Estimates, from a fitted model

For each compound: ML-estimated photoelectric work function [eV]; ML-estimated thermal conductivity [W/(m K)]; ML-estimated Debye temperature [K]; ML-estimated formation energy [eV/atom]; ML-estimated isotropic shear modulus [GPa]
Ag₂SrSe₂ = 4.5 0.89 202 -1.00 21
ZrSe = 3.7 6.3 354 -1.45 66
La₀.₅Ce₀.₅B₆.₀₉ = 2.4 48.1 724 -0.55 130
GaAlSb₂ = 4.8 17.8 282 -0.25 32
La0.17Sr0.83B6 = 2.8 16.6 814 -0.45 120
Al₆Zr₂SrGe₂C₅ = 3.4 6.7 573 -0.51 100
AlSiTe = 5.0 12.9 248 -0.45 21
Mo2O7 = 6.3 5.9 365 -1.79 33